ML h-BN supported on Pd(111)
functional: ML-r²SCAN+rVV10
unrelaxed work of separation: 0.54 J/m²

ML GaS supported on Mo(111)
functional: ML-r²SCAN+rVV10
unrelaxed work of separation: 2.59 J/m²

ML MoSSe (Se side down) supported on Rh(111)
functional: ML-r²SCAN+rVV10
unrelaxed work of separation: 1.40 J/m²

ML GeS supported on PdBi₂
functional: ML-r²SCAN+rVV10
unrelaxed work of separation: 0.40 J/m²

ML InSe supported on HfTe₂
functional: ML-r²SCAN+rVV10
unrelaxed work of separation: 0.26 J/m²

ML BiOI supported on Os(0001)
functional: ML-r²SCAN+rVV10
unrelaxed work of separation: 0.67 J/m²

monolayer GaS on ZrC(100)
functional: ML-r²SCAN+rVV10
unrelaxed work of separation: 0.50 J/m²

ML α-In₂Se₃ (tetrahedral In down) supported on Au(100)
functional: ML-r²SCAN+rVV10
unrelaxed work of separation: 0.57 J/m²